Approximate values from a learned model for possibly hypothetical materials (not first-principles results)

Calculations on a-Ga0.44Ge0.36Te0.2 with ML-r2SCAN+rVV10 (remark: a learned potential made the glass) yield an energy of formation ΔE_f of 0.00 eV atom⁻¹.
Calculations on a-InYOx (In:Y = 88:12) with ML-r2SCAN+rVV10 (remark: a learned potential made the glass) yield an energy of formation ΔE_f of -2.02 eV atom⁻¹.
Calculations on Co0.58Cu0.22Al0.2 amorphous alloy with ML-DFT-r2SCAN (remark: a learned potential made the glass) yield an energy of formation ΔE_f of -0.01 eV atom⁻¹.
Calculations on a-Si0.51Ge0.49Ox with ML-r2SCAN+rVV10 (remark: a learned potential made the glass) yield an energy of formation ΔE_f of -2.37 eV atom⁻¹.
Calculations on a-Te0.38Sb0.31As0.31 with ML-r2SCAN+rVV10 (remark: a learned potential made the glass) yield an energy of formation ΔE_f of 0.07 eV atom⁻¹.
Calculations on silicon-carbon-hydrogen glass (11 at.% Si, 65 at.% C and 24 at.% H, 2.378 g/cc) with ML-r2SCAN+rVV10 (remark: a learned potential made the glass) yield an energy of formation ΔE_f of 0.34 eV atom⁻¹.
With ML-r2SCAN+rVV10, we obtain for a-P0.64Al0.36O2.14 (remark: a learned potential made the glass) an energy of formation ΔE_f of -2.66 eV atom⁻¹.
With ML-r2SCAN+rVV10, we obtain for a-S0.45P0.39Ge0.08Se0.08 (remark: a learned potential made the glass) an energy of formation ΔE_f of -0.11 eV atom⁻¹.
With ML-DFT-r2SCAN, we obtain for W0.69Ti0.15P0.09Pb0.07 amorphous alloy (remark: a learned potential made the glass) an energy of formation ΔE_f of 0.24 eV atom⁻¹.
Calculations on amorphous silicon-boron (22 at.% Si and 78 at.% B, 2.382 g/cm3) with ML-r2SCAN+rVV10 (remark: a learned potential made the glass) yield an energy of formation ΔE_f of 0.27 eV atom⁻¹.
With ML-r2SCAN+rVV10, we obtain for amorphous Ta84C16 at 2.241 g/cm³ (remark: a learned potential made the glass) an energy of formation ΔE_f of 0.09 eV atom⁻¹.
With ML-r2SCAN+rVV10, we obtain for a-Ti0.44Ta0.3Hf0.26O2.15 (remark: a learned potential made the glass) an energy of formation ΔE_f of -3.31 eV atom⁻¹.